Estimated by a model fitted to DFT

Q: What does ML-estimated r2SCAN+rVV10 give for an Al (111)/NiPS3 (001) stack (remark: this method failed a lab check: work of separation)?
A: The work of separation is 0.5 J/m².

Q: What does ML-estimated r2SCAN+rVV10 give for a Bi2Ir2O7 (111)/Ta (111) stack?
A: The work of separation is 4.3 J/m².

Task: estimate the ML-estimated r2SCAN+rVV10 result for a Pt (100)/SiO2 (110) (I-42d) stack (remark: this method failed a lab check: work of separation).
Answer: work of separation 1.7 J/m²

Task: estimate the ML-estimated r2SCAN+rVV10 result for a HfW2 (111)/PtF4 (010) stack (remark: this method failed a lab check: work of separation).
Answer: work of separation 7.9 J/m²

Task: estimate the ML-estimated r2SCAN+rVV10 result for Y (0001)/NiSi2 (110) (remark: this method has passed no lab check, and failed one on pairs that react).
Answer: work of separation 3.2 J/m²

Q: What does ML-estimated r2SCAN+rVV10 give for a PtSn (10-10)/TiSe2 (0001) stack?
A: The work of separation is 0.6 J/m².

Q: What does ML-estimated r2SCAN+rVV10 give for a PdTe (10-10)/PdCoO2 (01-15) stack?
A: The work of separation is 1.7 J/m².

Q: What does ML-estimated r2SCAN+rVV10 give for a Mo5Ge3 (101)/YScO3 (110) stack (remark: this method failed a lab check: work of separation)?
A: The work of separation is 1.8 J/m².